Estimates, from a fitted model

Columns: ML-estimated work function [electronvolts]; ML-estimated volume per atom [Å³]; ML-estimated bulk modulus [gigapascals]; ML-estimated Debye temperature [K]
Ge0.95Al0.05 is 4.8 22.7 69 336
AuBrO is 6.0 20.8 38.5 157
LuFe3Ge3 (lutetium iron germanide) is 4.2 15.05 133 345
Zn3PN (Pnma) is 4.7 14.09 106 397
K0.8Cs0.2Cl (potassium cesium chloride) is 3.6 33.1 17.6 201
Zr0.05Ti0.95C0.96 (zirconium titanium carbide) is 4.3 10.74 240 906